Task: estimate the ML-r²SCAN+rVV10 result for ZrSe2S in P21/m.
Answer: directionally averaged lattice thermal conductivity κ_l at room temperature for a monoisotopic composition (Peierls–Boltzmann equation, r2SCAN) 4 W/mK

Q: What does ML-r²SCAN with HSE06 band edges give for Po substituting for F in Ba2Ti4O9F2 in C2/m (in the growth environment that most promotes this defect) (remark: further charges may be stable)?
A: The formation energy ΔE_f with the Fermi level at the center of the bandgap is 2.2 eV.